# A fitted model's guesses for real and hypothetical materials (not calculations)

| formula | space group | system | method | remark | CBM depth below vacuum [eV] |
|---|---|---|---|---|---|
| Y13Sc3O24 | #5 | (21-1) surface plane, from the bulk band edges | ML-DFT-r2SCAN | - | 1.43 |
| Cu6CrK2O8 | #1 | (011) surface plane, from the bulk band edges | ML-r2SCAN+U | - | 3.62 |
| ErBe2Cl7 | #14 | (102) surface plane, from the bulk band edges | ML-r2SCAN+rVV10 | 4f levels left out | 2.89 |
| Si3N4 | C2/m | (51-1) surface, from the bulk band edges | ML-DFT-r2SCAN | - | 1.83 |
| ZnP2O6 (zinc metaphosphate) | #162 | (10-12) surface plane, from the bulk band edges | ML-r2SCAN+U | - | 3.66 |
| NiGa2O4 | #64 | (001) surface plane, from the bulk band edges | ML-DFT-HSE06 | - | 4.90 |
| In2TiO5 (indium titanate) | #36 | (100) surface plane, from the bulk band edges | ML-DFT-HSE06 | - | 3.50 |
| Ti2RaO5 | #63 | (130) surface plane, from the bulk band edges | ML-DFT-HSE06 | - | 2.48 |
| Ca3Ga2Ge4O14 | C2 | (20-1) surface, from the bulk band edges | ML-DFT-HSE06 | - | 3.07 |
| CdAl2S4 (cadmium thioaluminate) | #227 | (311) surface plane, from the bulk band edges | ML-DFT-HSE06 | - | 3.61 |
| GeSiO3 | Pnma | (001) surface, from the bulk band edges | ML-DFT-r2SCAN | - | 2.34 |
| RuSF2 | #166 | (0001) surface plane, from the bulk band edges | ML-DFT-HSE06 | - | 5.57 |
| AcCs3Br6 | #15 | (71-1) surface plane, from the bulk band edges | ML-DFT-HSE06 | - | 1.26 |
| CO2 (carbon dioxide) | #136 | (210) surface plane, from the bulk band edges | ML-DFT-HSE06 | - | 1.36 |
| Co2O3 (cobaltic oxide) | #62 | (201) surface plane, from the bulk band edges | ML-DFT-HSE06 | - | 4.49 |
| Fe2HfO5 | P-1 | (10-2) surface, from the bulk band edges | ML-r2SCAN+U | - | 4.51 |
| La2Ra9Se12 | #12 | (101) surface plane, from the bulk band edges | ML-DFT-HSE06 | - | 2.06 |
| Ca3(BTe3)2 | R-3c | (0001) surface, from the bulk band edges | ML-DFT-r2SCAN | - | 3.98 |
| ordered MgSnAs1.5P0.5 | #5 | (001) surface plane, from the bulk band edges | ML-r2SCAN+rVV10 | - | 3.70 |
| TaHo3O7 | #1 | (1-10) surface plane, from the bulk band edges | ML-r2SCAN+U | 4f levels left out | 2.39 |
| Mg10GeRh2Se6S8 | #2 | (011) surface plane, from the bulk band edges | ML-DFT-HSE06 | - | 3.82 |
| SrMg2CuOF5 | P-1 | (01-1) surface, from the bulk band edges | ML-DFT-r2SCAN | - | 1.88 |
| MnCu(BO3)2 | R-3 | (10-14) surface, from the bulk band edges | ML-r2SCAN+U | - | 6.19 |
| RhTlMgF11 | #1 | (101) surface plane, from the bulk band edges | ML-DFT-r2SCAN | - | 8.07 |